Surrogate-model predictions

With surrogate HSE06, we obtain for vacancy-mediated Li diffusion on the Si sublattice in 3C-silicon carbide (space group F-43m, #216) (charge state +1) a migration barrier of 5.13 eV.

Calculations on As diffusing interstitially in θ-alumina (space group C2/m, #12) (charge state +5) with estimated r²SCAN yield a migration barrier of 2.19 eV.

With surrogate r²SCAN, we obtain for Cl migration by the vacancy mechanism in BeO (space group P63mc) (wurtzite, on O's site, paired with a vacancy of O, charge +3) a migration barrier of 2.8 eV.